ML-r2SCAN meta-GGA gives amorphous Cu₈₆Ta₇B₄Fe₃ (remark: a learned potential made the glass; the modulus is about 15% above a fully relaxed glass's) an elastic modulus of 96 GPa.

ML-r2SCAN+rVV10 predicts that amorphous W59Ta27Si14 oxide (remark: a learned potential made the glass) has an elastic modulus of 47.0 GPa.

ML-r2SCAN+rVV10 predicts that amorphous Ti51W18Zr16Nb15 oxide (remark: a learned potential made the glass) has an elastic modulus of 91 GPa.

ML-r2SCAN meta-GGA predicts that amorphous Co₄₂Hf₄₁B₁₇ (remark: a learned potential made the glass; the modulus is about 15% above a fully relaxed glass's) has an elastic modulus of 133 GPa.

ML-r2SCAN+rVV10 predicts that amorphous Ba40Sb19Se26Te15 (remark: a learned potential made the glass) has an elastic modulus of 29.1 GPa.

ML-r2SCAN meta-GGA gives amorphous Ni₅₆Co₃₅B₉ (remark: a learned potential made the glass; the modulus is about 15% above a fully relaxed glass's) an elastic modulus of 136 GPa.

ML-r2SCAN+rVV10 predicts that amorphous Al₂O₃-MgO-SiO₂ (31.6 mol% Al₂O₃ and 18.4 mol% SiO₂, balance MgO) (remark: a learned potential made the glass) has an elastic modulus of 125 GPa.

ML-r2SCAN+rVV10 gives amorphous ZrO₂-ZnO (46 mol% ZnO, balance ZrO₂) (remark: a learned potential made the glass) an elastic modulus of 119 GPa.

ML-r2SCAN+rVV10 gives amorphous Ga₂O₃-ZnO-In₂O₃-GeO₂ (25 mol% GeO₂, 21.5 mol% Ga₂O₃ and 17.4 mol% In₂O₃, balance ZnO) (remark: a learned potential made the glass) an elastic modulus of 97 GPa.

ML-r2SCAN+rVV10 predicts that amorphous SiO₂-doped Ta₂O₅ (13.1 mol% SiO₂) (remark: a learned potential made the glass) has an elastic modulus of 90 GPa.

ML-r2SCAN meta-GGA gives amorphous Co₄₆Fe₂₉B₂₅ (remark: a learned potential made the glass; the modulus is about 15% above a fully relaxed glass's) an elastic modulus of 191 GPa.

ML-r2SCAN+rVV10 predicts that amorphous SnO₂-doped Al₂O₃ (7.7 mol% SnO₂) (remark: a learned potential made the glass) has an elastic modulus of 166 GPa.